Predictions of a model fitted to DFT for materials that may not exist (not simulated directly):

[ML-r²SCAN+rVV10] Al21.7Si13Ca3.4O61.9 glass (remark: a learned potential made the glass): ρ = 2.78 g/cm^3
[ML-r²SCAN+rVV10] GeAsSe glass (atomic ratio Ge:As:Se = 35:39:26) (remark: a learned potential made the glass): ρ = 4.82 g/cm^3
[ML-r²SCAN] FeCo glass (atomic ratio Fe:Co = 71:29) (remark: a learned potential made the glass): ρ = 7.95 g/cm^3
[ML-r²SCAN+rVV10] amorphous Al42Hf41Mg17 oxide (remark: a learned potential made the glass): ρ = 6.31 g/cm^3
[ML-r²SCAN] FeCoNiB glass (atomic ratio Fe:Co:Ni:B = 62:12:8:18) (remark: a learned potential made the glass): ρ = 7.63 g/cm^3
[ML-r²SCAN+rVV10] InCuGe glass (atomic ratio In:Cu:Ge = 69:11:20) (remark: a learned potential made the glass): ρ = 6.64 g/cm^3
[ML-r²SCAN+rVV10] Si32.4Sr1.4O66.2 glass (remark: a learned potential made the glass): ρ = 2.32 g/cm^3
[ML-r²SCAN+rVV10] Si–Zn–Y–O–N glass (38.6 at.% Si, 2.52 at.% Zn, 0.84 at.% Y, 12.19 at.% O and 45.86 at.% N) (remark: a learned potential made the glass): ρ = 3.10 g/cm^3
[ML-r²SCAN+rVV10] amorphous B12As12Se62Te14 (remark: a learned potential made the glass): ρ = 4.33 g/cm^3
[ML-r²SCAN+rVV10] Al–Hf–Ba–O–N glass (35.9 at.% Al, 3.3 at.% Hf, 2.1 at.% Ba, 51.1 at.% O and 7.6 at.% N) (remark: a learned potential made the glass): ρ = 3.97 g/cm^3
[ML-r²SCAN+rVV10] ZnAsTeSe glass (atomic ratio Zn:As:Te:Se = 13:17:24:46) (remark: a learned potential made the glass): ρ = 4.89 g/cm^3
[ML-r²SCAN+rVV10] GeSe glass (atomic ratio Ge:Se = 42:58) (remark: a learned potential made the glass): ρ = 4.54 g/cm^3